Surrogate-model predictions

Task: estimate the estimated r2SCAN+rVV10 result for a Zr(0001) coating on spinel-structured ZnGa2O4(001) (remark: this method failed a lab check: a work of adhesion's change between two substrates).
Answer: W_sep 2.9 J/m²

Task: estimate the estimated r2SCAN+rVV10 result for a P-3m1 Ti2O(10-10)/Cmc21 Mg2PN3(100) stack (remark: this method failed a lab check: work of separation).
Answer: W_sep 2.1 J/m²